Q: What does ML-DFT (r2SCAN) give for Pd2Ag5 in C2/m?
A: The minimum reflectance of the dip is 48.1 %.

Task: estimate the ML-DFT (r2SCAN) result for monoclinic Ir$_{7}$Al$_{3}$ in No. 12.
Answer: light transmittance τ$_{v}$ of a 10 nm layer 14.6 %